{"formula": "MgPbLi2Se4", "sg": "I-4, tetragonal", "xc": "ML-HSEsol", "estimated band gap [eV]": 1.91}
{"formula": "amorphous SiO2/HfO2 with an oxide layer of 50% Po and 50% Th", "xc": "ML-DFT-r2SCAN", "remark": "a learned potential made the glass; this method failed a lab check; the HfO2 is largely crystalline", "ΔVt [V]": -0.785}
{"formula": "P63/mmc MoSe2(0001) on I41/a HfGeO4(001)", "xc": "ML-r2SCAN+rVV10", "remark": "this method failed a lab check", "interfacial work of separation [J m⁻²]": 0.37}
{"formula": "CuV5As3 (0001) surface", "sg": "P63/mcm, hexagonal", "xc": "ML-DFT-r2SCAN", "vacuum work function [eV]": 3.81}
{"formula": "SnCd2GeP4", "sg": "I-4, tetragonal", "case": "N substituting for Sn", "xc": "ML-r2SCAN with HSE06 band edges", "remark": "further charges may be stable", "donor level (+1/0) above E_v [eV]": 0.95}
{"formula": "ZnAl2SiAs4", "sg": "I-42m", "case": "carriers: holes", "xc": "ML-HSE06 with spin-orbit coupling where it matters, averaged at 300 K, over all directions", "direction-averaged hole mass from HSE06 [m0]": 0.46}
{"formula": "glassy (Si0.85Zr0.15)O2", "xc": "ML-r2SCAN+rVV10", "remark": "a learned potential made the glass", "energy of formation from the elements [eV atom⁻¹]": -3.05}
{"formula": "Li4Ni3Ti5O16", "sg": "P-4", "case": "Li and Ti on each other's sites, charge: 0", "xc": "ML-r2SCAN+U", "energy cost of swapping two nearby atoms [eV]": 0.60}
{"formula": "ZnVY2N (100) surface", "sg": "P4/mmm, tetragonal", "xc": "ML-DFT-r2SCAN", "r²SCAN ΔE_ads(N) [eV]": -2.59}
{"formula": "W2Pt2CuIn4O9", "sg": "Aea2, orthorhombic", "xc": "ML-DFT-r2SCAN", "G [GPa]": 51}
{"formula": "PtPd2Sc4 (0001) surface", "sg": "R-3m, rhombohedral", "xc": "ML-DFT-r2SCAN", "surface energy [J m⁻²]": 1.15}
{"formula": "TaNaO3", "sg": "Pnma, orthorhombic", "case": "at 300 K", "xc": "ML-DFT-r2SCAN", "phonon thermal conductivity of the isotopically pure crystal [W m⁻¹ K⁻¹]": 4.5}